{"compound": "Ba₂InGaN", "space_group": "#11", "method": "ML-r2SCAN+rVV10", "bulk modulus K [GPa]": 34}
{"compound": "orthorhombic Si₂N₂O (100) covered by cubic HfN (100)", "method": "ML-r2SCAN+rVV10 with HSE06 band edges", "remark": "this method failed a lab check", "φ_Bn [eV]": 3.5}
{"compound": "SiMo₃HO₉", "space_group": "#166", "method": "ML-r2SCAN+U", "remark": "without LO-TO splitting", "highest phonon wavenumber at q = 0 (without LO–TO splitting) [1/cm]": 2101}
{"compound": "CuZnAlTe3", "space_group": "Cm", "method": "ML-r2SCAN+rVV10", "hole effective mass m_h* [m₀]": 0.5}
{"compound": "PdZr₉O₂₀", "space_group": "#82", "method": "ML-HSE06", "estimated band gap [eV]": 3.1}
{"compound": "YSbS (101)", "space_group": "#62", "method": "ML-r²SCAN", "surface energy γ [J/m^2]": 0.6}
{"compound": "MgSe₀.₆₈₇₅S₀.₃₁₂₅/MgSe₀.₉₃₇₅S₀.₀₆₂₅ interface on a (001) GaSb substrate", "method": "ML-HSE06 with spin–orbit coupling", "remark": "this method failed a lab check", "valence band offset E_v(MgS₀.₃₁₂₅Se₀.₆₈₇₅) − E_v(MgS₀.₀₆₂₅Se₀.₉₃₇₅) [eV]": -0.1}
{"compound": "KNO₃-III (101̄4)", "method": "ML-r²SCAN", "surface energy γ [J/m^2]": 0.2}
{"compound": "Cu₂GaInSe₄", "space_group": "#82", "method": "ML-r²SCAN", "direction-averaged phonon thermal conductivity of the isotopically pure crystal at 300 K from the Boltzmann transport equation with r2SCAN [W/(m·K)]": 6}
{"compound": "cubic NiAl (110)/chalcopyrite CuInTe₂ (110)", "method": "ML-r2SCAN+rVV10", "remark": "this method failed a lab check", "ideal work of separation [J/m^2]": 1.2}
{"compound": "Sr₇Cu₈NiO₁₆", "space_group": "#119", "method": "ML-r2SCAN+U", "ΔE_f [eV atom⁻¹]": -1.8}
{"compound": "Sc₂RbSe", "space_group": "#59", "method": "ML-r2SCAN+rVV10", "estimated band gap [eV]": 0.0}
{"compound": "amorphous SiO2/HfO2 with an oxide layer of 75% Cs and 25% Sr", "method": "ML-r²SCAN", "remark": "a learned potential made the glass; this method failed a lab check; the HfO2 is largely crystalline", "threshold voltage shift [V]": -2.06}
{"compound": "fluorite-type NiSi₂ (111)/α-ThSiO₄ (100)", "method": "ML-r2SCAN+rVV10", "remark": "this method failed a lab check", "ideal work of separation [J/m^2]": 1.0}
{"compound": "β-Al₀.₂₅In₀.₅Ga₁.₂₅O₃/β-In₀.₅Al₁.₅O₃ interface on a (001) β-Al₁.₅Ga₀.₅O₃ substrate", "method": "an ML model of a dielectric-dependent hybrid with spin–orbit coupling", "remark": "this method failed a lab check", "valence band offset E_v(β-Al₀.₂₅In₀.₅Ga₁.₂₅O₃) − E_v(β-Al₁.₅In₀.₅O₃) [eV]": 0.5}
{"compound": "non-crystalline Si₀.₅₉Ca₀.₃₃B₀.₀₈O₀.₈₁₅N₀.₅₄₃", "method": "ML-r2SCAN+rVV10", "remark": "a learned potential made the glass", "per-atom formation energy [eV atom⁻¹]": -2.3}